Learned estimates of DFT results for known or invented materials (not calculations):

Fe3Mo–a-SiO2 interface by ML-r2SCAN (remark: a learned potential made the glass) -> ideal work of separation with unrelaxed surfaces 1.7 J/m2
crystalline W3ZrC4–a-ZrO2 interface by ML-r2SCAN (remark: a learned potential made the glass) -> ideal work of separation with unrelaxed surfaces 2.0 J/m2
crystalline Zr3AlC4 on amorphous Al2O3 by ML-r2SCAN (remark: a learned potential made the glass) -> ideal work of separation with unrelaxed surfaces 2.9 J/m2
crystalline PtRu–a-ZrO2 interface, with 4.5 interfacial O atoms per nm² by ML-r2SCAN (remark: a learned potential made the glass) -> ideal work of separation with unrelaxed surfaces 2.0 J/m2
largely disordered Mg3Nb on amorphous ZrO2 by ML-r2SCAN (remark: a learned potential made the glass) -> ideal work of separation with unrelaxed surfaces 2.8 J/m2
HfOs–a-Al2O3 interface by ML-r2SCAN (remark: a learned potential made the glass) -> ideal work of separation with unrelaxed surfaces 3.3 J/m2
Lu3Si on amorphous HfO2 by ML-r2SCAN (remark: a learned potential made the glass) -> ideal work of separation with unrelaxed surfaces 3.9 J/m2
crystalline NbZnN2–a-Al2O3 interface by ML-r2SCAN (remark: a learned potential made the glass) -> ideal work of separation with unrelaxed surfaces 1.5 J/m2